Output of a DFT surrogate for materials that may not exist:

ML-HSE06 + SOC predicts that the AlGaAs (Al fraction 0.375)/SiSn (Sn fraction 0.09375) heterojunction grown on Si0.75Ge0.25(001) (remark: this method failed a lab check) has a valence band offset Ev(Al0.375Ga0.625As) − Ev(Si0.90625Sn0.09375) of -0.1 eV. ML-r2SCAN meta-GGA gives a (001) slab of TiCdN2 (I-42d) (from the bulk band edges) an E_vac − E_VBM of 5.3 eV. ML-HSE06 + SOC gives the GaAsSb (Sb fraction 0.5)/GaSb heterojunction grown on InP(110) (remark: this method failed a lab check) a valence band offset Ev(GaAs0.5Sb0.5) − Ev(GaSb) of -0.5 eV. ML-r2SCAN+rVV10 on a learned potential's paths predicts that interstitial zinc (Zn_i) diffusion in ZnBe3Po2Te2 (I2_12_12_1) (ion charge: 2, path: the easiest) has an activation energy for migration of 0.2 eV. ML-r2SCAN, quasi-harmonic to first order predicts that Tl2Ca7Si3Se12O2 (P-1) has a direction-averaged linear expansion coefficient αL(300 K) computed with the r2SCAN functional of 18 10⁻⁶/K. ML-r2SCAN+rVV10 predicts that ML WSe2 contacted by Au(100) has an unrelaxed work of adhesion of 0.7 J m-2. ML-RPBE predicts that a (101) slab of Pd21Ag4Y5 (P4/mmm) has a RPBE-calculated nitrogen adsorption energy ΔE_N* of 0.5 eV. ML-r2SCAN meta-GGA gives the (2-1-13) surface of CuMn3S6 (R-3) a vacuum work function of 5.6 eV.